crystal & method & remark & interfacial work of separation [J m⁻²] \\
\hline
hexagonal ThIr$_5$(10$\bar{1}$0)/tetragonal La$_2$O$_2$Te(102) interface & ML-r²SCAN+rVV10 & this method failed a lab check & 1.64 \\
tetragonal In(001)/tetragonal Pr$_2$O$_2$Te(103) interface & ML-r²SCAN+rVV10 & this method failed a lab check & 0.68 \\
Pmmn Cu3Al(100) on P63/mmc MoSe2(0001) & ML-r²SCAN+rVV10 & this method failed a lab check & 0.67 \\
hexagonal Zn(0001)/cubic Xe(100) interface & ML-r²SCAN+rVV10 & this method failed a lab check & 0.18 \\
trigonal Ba$_5$Ta$_4$O$_{15}$(0001)/orthorhombic AlGaN$_2$(010) [wurtzite (10-10)] interface & ML-r²SCAN+rVV10 & this method failed a lab check & 0.87 \\
orthorhombic SrGd$_2$O$_4$(001)/orthorhombic PtO$_2$(100) interface & ML-r²SCAN+rVV10 & this method failed a lab check & 2.00 \\
cubic ZnSe(110)/orthorhombic Y$_3$Ge$_4$(001) interface & ML-r²SCAN+rVV10 & this method failed a lab check & 1.18 \\
cubic SrS(100)/monoclinic ZrO$_2$(111) interface & ML-r²SCAN+rVV10 & this method failed a lab check & 0.67 \\
cubic MgAu(111)/rhombohedral ScAlCO(01$\bar{1}$2) interface & ML-r²SCAN+rVV10 & this method failed a lab check & 1.36 \\
TaN(10$\bar{1}$0) [P$\bar{6}$m2]/tetragonal AgAlS$_2$(101) interface & ML-r²SCAN+rVV10 & this method failed a lab check & 0.83 \\
orthorhombic PtGe(101)/cubic CrN(100) interface & ML-r²SCAN+rVV10 & this method failed a lab check & 1.82 \\
monoclinic CuAl(001)/monoclinic Ga$_2$O$_3$(100) interface & ML-r²SCAN+rVV10 & this method failed a lab check & 1.26 \\
R-3m KHoS2(0001) on Fd-3m LaNi2(100) & ML-r²SCAN+rVV10 & this method failed a lab check & 0.74 \\
Cmm2 V2MoO8(010) on R-3 ZnGeO3(0001) & ML-r²SCAN+rVV10 & this method failed a lab check & 0.57 \\
Pnnm OsSb2(010) on Imma Zn2SnO4(001) [spinel (100)], fit 3 & ML-r²SCAN+rVV10 & this method failed a lab check & 0.98 \\
orthorhombic CuSe$_2$(010)/W(110) [Im$\bar{3}$m] interface & ML-r²SCAN+rVV10 & this method failed a lab check & 3.28 \\
cubic GaSb(110)/tetragonal KN$_3$(001) interface & ML-r²SCAN+rVV10 & this method failed a lab check & 0.36 \\
cubic YNi$_2$(111)/cubic SrTiO$_3$(110) interface & ML-r²SCAN+rVV10 & this method failed a lab check & 2.24 \\
cubic RbF(100)/monoclinic Li$_3$TaO$_4$(001) interface & ML-r²SCAN+rVV10 & this method failed a lab check & 0.72 \\
cubic ThNiSn(110)/monoclinic LuNbO$_4$(110) interface & ML-r²SCAN+rVV10 & this method failed a lab check & 1.46 \\
Cmcm YGe(001) on I-42m Cu2CdSnS4(001) & ML-r²SCAN+rVV10 & this method failed a lab check & 1.55 \\
cubic PrMg(111)/Sr$_2$SiSe$_4$(010) [Ama2] interface & ML-r²SCAN+rVV10 & this method failed a lab check & 1.46 \\
cubic GaAs(110)/cubic Cu(100) interface & ML-r²SCAN+rVV10 & this method failed a lab check & 1.76 \\
C2/m Gd3BiO3(001) on Fm-3m Cu(100), fit 3 & ML-r²SCAN+rVV10 & this method failed a lab check & 1.64 \\